# Values estimated by a neural network for known or invented materials (not simulated directly)

[ML-r2SCAN shifted to the HSE06 gap] KRb₃Y₂I₂O₁₂ (Pmn2₁, orthorhombic): long-wavelength refractive index = 1.80
[ML-r2SCAN+U shifted to the HSE06 gap] Gd₃US₄Cl₄ (Pmm2, orthorhombic): long-wavelength refractive index = 2.37
[ML-r2SCAN+U shifted to the HSE06 gap] Mo₂P₂O₇ (C2/c, monoclinic): long-wavelength refractive index = 1.88
[ML-r2SCAN+U+rVV10 shifted to the HSE06 gap] Cs₃ZnFe₇ (P2₁/c, monoclinic): long-wavelength refractive index = 2.88
[ML-r2SCAN shifted to the HSE06 gap] Mg₂BeN₂ (R-3m, rhombohedral): long-wavelength refractive index = 2.01
[ML-r2SCAN+U+rVV10 shifted to the HSE06 gap] NaUCl₆ (C2/c, monoclinic): long-wavelength refractive index = 1.80
[ML-r2SCAN shifted to the HSE06 gap] Er2Zn(SO4)2(TeO3)2 (P-1): long-wavelength refractive index = 1.80
[ML-r2SCAN+U shifted to the HSE06 gap] Rh2Mo3O12 (R-3): long-wavelength refractive index = 2.22
[ML-r2SCAN+rVV10 shifted to the HSE06 gap] Cs₂Na₂OBr₂ (I4/mmm, tetragonal): long-wavelength refractive index = 1.71
[ML-r2SCAN+U shifted to the HSE06 gap] As₂Ti₃Nb(PO₄)₆ (R3, rhombohedral): long-wavelength refractive index = 1.90
[ML-r2SCAN shifted to the HSE06 gap] Cd₂₀Ru₁₁IrO₄₈ (Pm, monoclinic): long-wavelength refractive index = 2.76
[ML-r2SCAN+rVV10 shifted to the HSE06 gap] C4H6N3SrO6 (P21/c): long-wavelength refractive index = 1.64